Estimates, from a fitted model

For each compound: ML-estimated atomic volume [Å^3]; ML-estimated volume modulus [GPa]
Ba6CrCo5Si4O26: 14.2, 86
Rb6InC6ICl2Y2: 28, 24.2
Al0.6Tl2.4Ni7: 13.5, 144
BH12C1.7P0.3I3N2: 14.1, 10.9
InRhP: 16.9, 139
As6Cr4Cu3S24 (No. 2): 21, 34.3
Gd3Fe29Ge4B10 (No. 129): 11.4, 177
SiIn3SbPd7: 16.6, 131
KCa4P4AuO4: 18.5, 65
BaPd4As2: 18.9, 97
LaNd6O12: 16.0, 139
LiRu: 13.5, 119
Nd3Ge4N4: 16.7, 110
CsSeF5: 19.1, 11.2
Re1.9Ru0.1SnC10Br2O10: 19.2, 13.9
Lu2CoSe4: 24, 64